Estimates for ideal, clean interfaces

Compound & Method & Remark & Work of separation W_sep [J/m²] \\
\hline
hexagonal InN(10-10) deposited on tetragonal NiF2(100) & ML-r²SCAN+rVV10 & - & 0.97 \\
cubic LaBi(100) deposited on tetragonal PdS(001) & ML-r²SCAN+rVV10 & this method failed a lab check: work of separation & 1.74 \\
orthorhombic LaRhO3(110) deposited on trigonal SiO2(10-10) & ML-r²SCAN+rVV10 & - & 2.38 \\
hexagonal CoSn(10-10) deposited on cubic CsPbCl3(100) & ML-r²SCAN+rVV10 & this method failed a lab check: work of separation & 1.02 \\
hexagonal NbN(10-12) deposited on tetragonal Sn(100) & ML-r²SCAN+rVV10 & - & 2.86 \\
Pm-3m YAg(110) on I4/mmm TiAl3(101) & ML-r²SCAN+rVV10 & - & 2.73 \\
Pmmn RuB2(110) on Pm-3m KMgF3(110) & ML-r²SCAN+rVV10 & this method failed a lab check: work of separation & 1.06 \\
R-3c Al6Ge5(10-11) on P3121 AlPO4(10-10) & ML-r²SCAN+rVV10 & - & 1.09 \\
tetragonal CaHI(001) deposited on orthorhombic InGaN2(100) [wurtzite (11-20)] & ML-r²SCAN+rVV10 & - & 0.43 \\
tetragonal ZrAl3(001) deposited on orthorhombic PtF4(010) & ML-r²SCAN+rVV10 & this method failed a lab check: work of separation & 4.19 \\
tetragonal WO3(001) deposited on orthorhombic ZnGeN2(010) & ML-r²SCAN+rVV10 & - & 0.9 \\
P63/mmc Pm(0001) on Pm-3n Nb3Au(111) & ML-r²SCAN+rVV10 & - & 3.17 \\